Output of a DFT surrogate for real and hypothetical materials (not calculations).

ML-HSE06 run on a-Ge21S20Sb6Si16Te37 (remark: a learned potential made the glass) finished: predicted band gap (tail states excluded) = 1.74 eV
ML-r2SCAN+rVV10 run on Mo-terminated A15-structured Mo3Si(110)–Ru(0001) interface (remark: this method failed a lab check) finished: W_sep = 5.08 J m-2
ML-r2SCAN+rVV10 run on a-SiO2-SrO-B2O3 (34.7 mol% SrO and 5.3 mol% B2O3, balance SiO2) (remark: a learned potential made the glass) finished: energy of formation from the elements = -3.08 eV per atom
ML-HSE06 run on MgCrP2O7 in P-1, (001) surface, from the bulk band edges finished: ionisation energy = 6.49 eV
ML-r²SCAN run on Li1 Na1 Ni1 O2(111) slab in Cccm finished: ionisation energy = 3.10 eV
ML-r²SCAN run on a-Al2O3 covered by largely disordered Tl3Ti (remark: a learned potential made the glass; this method failed a lab check) finished: EWF = 3.72 eV
ML-r²SCAN run on Al1 Na1 O6 V2 in Fm-3m finished: K_0 = 223 GPa
ML-r²SCAN run on amorphous SiO2/HfO2 gate stack with 75% Pb–25% Bi oxide dipole layer (remark: a learned potential made the glass; this method failed a lab check; the HfO2 is largely crystalline) finished: V_th shift = -0.874 V
ML-r2SCAN+rVV10 run on antifluorite Li2O(111) on a cubic CrN(100) substrate (remark: this method failed a lab check) finished: W_sep = 1.12 J m-2
ML-RPBE run on Rh5 Ta1 Zn4(101) slab in P4/mmm finished: sulfur adsorption energy calculated with the RPBE functional = -1.99 eV
ML-HSE06, on the structure from r2SCAN+U run on C2 Co1 K1 O6 in R-3 finished: electronic contribution to the dielectric constant = 2.97
an ML model of a dielectric-dependent hybrid with spin–orbit coupling run on junction between PbSnO3 and SrZr0.75Ti0.25O3, strained to LaAl0.25Sc0.75O3 (001) (remark: this method failed a lab check) finished: conduction band step from PbSnO3 to SrZr0.75Ti0.25O3 = 0.82 eV